Estimates for ideal, clean interfaces

crystal & theory & remark & work of separation W$_{sep}$ [J/m2] \\
\hline
hexagonal AlTi$_{4}$N$_{3}$(0001) grown on hexagonal Ru(10-11) & estimated r2SCAN+rVV10 & - & 6.34 \\
cubic NbN(100) grown on tetragonal ZnGeAs$_{2}$(110) & estimated r2SCAN+rVV10 & this method failed a lab check: work of separation & 1.3 \\
hexagonal Ti$_{3}$Al(10-10) grown on rhombohedral Ti$_{5}$Al$_{2}$C$_{3}$(0001) & estimated r2SCAN+rVV10 & - & 3.98 \\
AgMg(110) on MgCO3(10−14) (calcite structure) & estimated r2SCAN+rVV10 & this method failed a lab check: a work of adhesion's change between two substrates & 0.53 \\
P6222 NbGe2(10-10) on R-3m Pt3Te4(0001) & estimated r2SCAN+rVV10 & - & 1.35 \\
P63/mmc Er(0001) on Fm-3m HoTe(100) & estimated r2SCAN+rVV10 & - & 1.83 \\
cubic SrTl(111) grown on cubic ScNi$_{2}$(100) & estimated r2SCAN+rVV10 & - & 2.11 \\
cubic Th(111) grown on cubic PbS(100) & estimated r2SCAN+rVV10 & this method failed a lab check: work of separation & 2.05 \\